A fitted model's guesses for possibly hypothetical materials (not calculations)

At the ML-r2SCAN level, Mg<sub>3</sub>La/Ga<sub>2</sub>AsP(110) shows an energy per unit interface area of -0.93 J/m².
At the ML-r2SCAN level, HfPt<sub>3</sub>/c-BN(001) shows an energy per unit interface area of 4.35 J/m².
According to ML-r2SCAN, Be/SiGe(001) has an energy per unit interface area of 1.65 J/m².
At the ML-r2SCAN level, Nb2Se3 on AlGaN2(000-1) shows an energy per unit interface area of 1.69 J/m².